Estimates, from a fitted model

For each compound: ML-estimated polycrystalline shear modulus [GPa]; ML-estimated coefficient of thermal conductivity [W/(m K)]; ML-estimated melting temperature [K]; ML-estimated modulus of compression [GPa]
Zr4ZnC3 110 19.9 2442 156
MoO4 12 3.25 444 19.3
ScTa4Mn2F27 15 1.24 717 24.5
Cs2CuH2C4N4O 7.7 1.32 616 15.5
Eu2PdSe4O12 22 2.14 989 42.8
Ti0.9Mn0.1C0.98 190 27.1 2849 244
Al0.8Co6.32Mo0.264W0.616 100 17.4 1495 207
FeSnRh2 65 40.7 1565 201